{"compound": "Ni (001) on Si-terminated CoSi (111)", "method": "ML-r²SCAN+rVV10", "remark": "this method failed a lab check", "W_sep [J m⁻²]": 4.2}
{"compound": "TiN (001) on V2O5 (001)", "method": "ML-r²SCAN+rVV10", "remark": "this method failed a lab check", "W_sep [J m⁻²]": 1.7}
{"compound": "W(110) on Ta3N5(011) (pseudobrookite structure)", "method": "ML-r²SCAN+rVV10", "remark": "this method failed a lab check", "W_sep [J m⁻²]": 2.6}
{"compound": "K (110) on W-terminated WC (0001)", "method": "ML-r²SCAN+rVV10", "remark": "this method failed a lab check", "W_sep [J m⁻²]": 1.1}
{"compound": "Ni(111) on PtSi(111) (MnP structure)", "method": "ML-r²SCAN+rVV10", "remark": "this method failed a lab check", "W_sep [J m⁻²]": 3.5}
{"compound": "Fe(110) on NiSi2(110) (fluorite structure)", "method": "ML-r²SCAN+rVV10", "remark": "this method failed a lab check", "W_sep [J m⁻²]": 4.0}
{"compound": "Pd(111) on TaN-ended TaN(0001) (ε-TaN structure)", "method": "ML-r²SCAN+rVV10", "remark": "this method failed a lab check", "W_sep [J m⁻²]": 2.6}
{"compound": "Sb (0001) on TaC (001)", "method": "ML-r²SCAN+rVV10", "remark": "this method failed a lab check", "W_sep [J m⁻²]": 0.7}
{"compound": "Cd (0001) on ZnWO4 (010)", "method": "ML-r²SCAN+rVV10", "remark": "this method failed a lab check", "W_sep [J m⁻²]": 0.5}
{"compound": "Ru (0001) on ZnO (11−20)", "method": "ML-r²SCAN+rVV10", "remark": "this method failed a lab check", "W_sep [J m⁻²]": 1.8}
{"compound": "CuPd (110) on Ti2N (111)", "method": "ML-r²SCAN+rVV10", "remark": "this method failed a lab check", "W_sep [J m⁻²]": 3.3}
{"compound": "Cu (111) on CaO (001)", "method": "ML-r²SCAN+rVV10", "remark": "this method failed a lab check", "W_sep [J m⁻²]": 0.9}